Formula, Symmetry, Case, Theory, Remark, Result
LaCoWO6, P-31c, -, ML-r2SCAN+U, -, predicted bandgap 2.64 eV
Ca4Ti3O10, Fmm2, point defect N_O, ML-r2SCAN with HSE06 band edges, further charges may be stable, ε(0/−) − Ev 1.64 eV
amorphous Sb50Si9Se30Te11, -, -, ML-r2SCAN with HSE06's shift, a learned potential made the glass; this method failed a lab check, predicted Tauc gap energy ET 0.60 eV
Ba2CuSi3, P6/mmm, -, ML-r2SCAN+rVV10, -, shear modulus 46.4 GPa
Na2TlVO4, I-42m, "vanadium on the Na site, in the growth that favours it most", ML-r2SCAN with HSE06 band edges, further charges may be stable, midgap formation energy 2.01 eV
Ta6MoN7, P-62m, -, ML-r²SCAN, -, predicted bandgap 0.00 eV
AgInO(AsO4), P21/m, -, ML-r2SCAN+rVV10, -, hole mass 4.3 mₑ
BeGa2Se2S2, R-3m, point defect V_S, ML-r2SCAN+rVV10 with HSE06 band edges, further charges may be stable, ε(+/0) − Ev 0.78 eV